Estimated by a model fitted to DFT

We ran estimated r2SCAN+rVV10 on cubic YMg (111)/trigonal HfTe2 (0001) and found that its ideal work of separation (W_sep) is 1.46 J m-2.